All results below come from a machine-learned surrogate that estimates what the named method would give; none is a calculation or measurement. Some random noise has been added.

The ML-r2SCAN+rVV10 number for the relaxed separation work of Ni(111) bonded to ZnAl2O4(001) with an amount of chlorine equivalent to 0.40 ML in between (remark: this method failed a lab check: a work of adhesion's change between two substrates) is 0.2 J/m^2.
Result for Na on Ce's site next to interstitial Ag in ceria (CeO2) (Fm-3m), ML-DFT-HSE06 level, binding energy (positive if they attract) (between neutral defects): about 3.25 eV.
Based on ML-DFT-r2SCAN, the best-site segregation energy for silver at an interstitial site at the junction of AuZn (relaxed from COD 1510322) and Si(110) (remark: an idealized interface) is estimated at -2.43 eV.
For the Ag(001)/corundum-type Al2O3(0001) stack with oxygen impurities at 4.1e14 cm⁻² between the layers (remark: this method failed a lab check: a work of adhesion's change between two substrates), the impurity-modified work of separation expected from ML-r2SCAN+rVV10 is about 1.5 J/m^2.
Our ML-DFT-r2SCAN estimate of the interfacial segregation energy (energy at the preferred interface site, taking the semiconductor interior as zero) for the Ga_Si substitutional defect at the junction of Bi and Si(001) (remark: an idealized interface) is -1.3 eV.
Evaluating the segregation energy for nitrogen at a site normally held by Ge at the Ru2Si/Ge(110) interface (remark: an idealized interface) with ML-DFT-r2SCAN gives -1.82 eV.
Here the best-site segregation energy for the indium-on-Si substitution at the Hf5Si3/Si(111) interface (remark: an idealized interface) is given by ML-DFT-r2SCAN as -0.8 eV.
